Surrogate-model predictions

We ran ML-predicted hybrid DFT (HSE06) on a nitrogen–nitrogen defect pair (N_O–N_i) in B4 ZnO (remark: shallow levels aren't counted) and found that its (+/0) charge transition level above the VBM is 1.39 eV.

We ran ML-hybrid DFT (HSE06) on a carbon–tantalum defect pair (C_Zr–Ta_Si) in zircon (ZrSiO4) (remark: shallow levels aren't counted) and found that its (3-/4-) charge transition level above the VBM is 6.14 eV.

We ran ML-predicted hybrid DFT (HSE06) on a lithium–strontium defect pair (Li_Hf–Sr_Zr) in HfZrO4 [Pc, no. 7] (modeled as an ordered alloy) (remark: shallow levels aren't counted) and found that its (3-/5-) charge transition level above the VBM is 2.28 eV.

We ran ML-estimated hybrid DFT (HSE06) on an iron–niobium defect pair (Fe_Zn–Nb_Zn) in zinc-blende ZnSe (remark: shallow levels aren't counted) and found that its (+/0) charge transition level above the VBM is 1.91 eV.

When an indium–selenium defect pair (In_Ga–Se_O) in monoclinic Ga2O3 is calculated with surrogate hybrid DFT (HSE06) (remark: shallow levels aren't counted), the (4+/2+) charge transition level above the VBM is 0.66 eV.

We ran ML-hybrid DFT (HSE06) on a fluorine–chlorine defect pair (F_Te–Cl_i) in cubic ZnTe (remark: shallow levels aren't counted) and found that its (0/2-) charge transition level above the VBM is 1.94 eV.

When a strontium–manganese defect pair (Sr_Hf–Mn_i) in monoclinic HfO2 is calculated with estimated hybrid DFT (HSE06) (remark: shallow levels aren't counted), the (2+/+) charge transition level above the VBM is 1.98 eV.

We ran estimated hybrid DFT (HSE06) on Hf on Al's site next to Sr on Al's site in wurtzite AlN [P63mc] (remark: shallow levels aren't counted) and found that its (+/0) charge transition level above the VBM is 0.82 eV.

We ran surrogate hybrid DFT (HSE06) on P on N's site next to Ti on Si's site in β-Si3N4 [P63/m] (remark: shallow levels aren't counted) and found that its (3+/2+) charge transition level above the VBM is 0.57 eV.

When Cu on Al's site next to interstitial Fe in alpha-Al2O3 [R-3c] is calculated with estimated hybrid DFT (HSE06) (remark: shallow levels aren't counted), the (+/0) charge transition level above the VBM is 2.95 eV.

We ran estimated hybrid DFT (HSE06) on an iodine–lithium defect pair (I_O–Li_i) in cubic Y2O3 (remark: shallow levels aren't counted) and found that its (3+/2+) charge transition level above the VBM is 0.41 eV.

We ran surrogate hybrid DFT (HSE06) on As on Si's site next to S on Si's site in 4H-SiC [P63mc] (remark: shallow levels aren't counted) and found that its (+/0) charge transition level above the VBM is 3.04 eV.